{"compound": "S16Sb25Se27Si32 glass", "method": "an ML model of a learned potential", "density [g cm⁻³]": 3.66}
{"compound": "As19Ge27Se54 glass", "method": "an ML model of a learned potential", "density [g cm⁻³]": 4.27}
{"compound": "Si0.77Y0.23OxNy glass (N/(N+O) = 0.3)", "method": "an ML model of a learned potential", "density [g cm⁻³]": 3.23}
{"compound": "Al0.52Si0.38Mg0.1O1.64 glass", "method": "an ML model of a learned potential", "density [g cm⁻³]": 2.60}